Source of all values: a machine-learned model estimating the named method's output, not calculations or measurements. Some random noise has been added.

The ML-estimated HSE06 functional places the defect-pair binding energy for the Zr_i defect adjacent to a single S interstitial in SiGe, ordered as zinc blende (the real alloy is random) (remark: all defects neutral) at 1.3 eV.
Note on Zn on the Si sublattice next to the Co interstitial in SiGe, ordered as zinc blende (the real alloy is random): defect binding energy (pair and separate parts all uncharged, positive means bound) with ML-estimated HSE06 is about 1.55 eV.
Applied to a defect pair in SiGe (F-43m) with the S-on-Ge substitution next to the Br-on-Si substitution, ML-estimated HSE06 gives the neutral-pair binding energy (positive when the pair is more stable than its separate neutral parts) as 2.7 eV.
For germanium containing a single Al interstitial attached to a dopant-vacancy complex of composition SiV (remark: all defects neutral), we find the ML-estimated HSE06 interstitial-to-cluster binding energy to be 5.6 eV.
The entry for silicon with substitutional Ta sitting right next to the F_Si substitutional defect records the ML-estimated HSE06 defect-pair binding energy (all species neutral, positive for attraction) as 2.88 eV.
Estimated stepwise interstitial binding energy for a single Al interstitial added to the vacancy-dopant cluster B4V in Ge (remark: all defects neutral) (ML-estimated HSE06): 4.94 eV.
For a system consisting of a vacant site bordered by two Te in substitutional positions in silicon with the Hf_i defect attached (remark: all defects neutral), the ML-estimated HSE06 incremental interstitial binding energy is 1.84 eV.
The short answer is that the ML-estimated HSE06 pairing energy (isolated neutral defects minus neutral pair, positive if bound) for SiGe, ordered as zinc blende (the real alloy is random) with interstitial Hf sitting right next to Pd occupying one Si site is 2.3 eV.
If ML-estimated HSE06 is used for the Ba-on-Si substitution paired with In at a site normally held by Si at nearest-neighbour distance in SiGe, the resulting neutral binding energy (referenced to the two isolated neutral defects, positive if pairing is favoured) is 0.6 eV.
Applied to the first-neighbour pair formed by Co substituting for Si and the Ge vacancy in SiGe, ordered as zinc blende (the real alloy is random), ML-estimated HSE06 gives the pairing energy (isolated neutral defects minus neutral pair, positive if bound) as about 2.1 eV.
The short answer is that the ML-estimated HSE06 binding energy (neutral pair relative to its separate neutral parts, positive if bound) for a complex of Ni on the Si sublattice and a single As atom replacing Si at nearest-neighbour separation in SiGe is about 1.25 eV.
We consider Sc on a host lattice site and substitutional Ru on neighbouring sites in Si (Fd-3m), for which the ML-estimated HSE06 pair binding strength (energy by which the neutral pair lies below its separate neutral constituents) is about 1.90 eV.
Result for silicon containing the C_i defect attached to a complex of one vacancy and four B on adjoining lattice sites, ML-estimated HSE06 level, trap binding energy (last interstitial only, all species neutral, positive if trapped): 2.6 eV.
For the nearest-neighbour pair of an empty Ge lattice site and the Zr_Ge substitutional defect in SiGe, ordered as zinc blende (the real alloy is random), we find the ML-estimated HSE06 pair binding energy (neutral charge states, negative if unbound) to be 2.8 eV.
Q: What is the ML-estimated HSE06 cumulative binding energy for the P2NV complex in germanium (remark: all defects neutral)? A: 4.09 eV.
Next is a dopant-vacancy complex of composition C4V in germanium, where ML-estimated HSE06 puts the total binding energy (fully separated minus clustered, neutral charge states throughout) at about 1.24 eV.
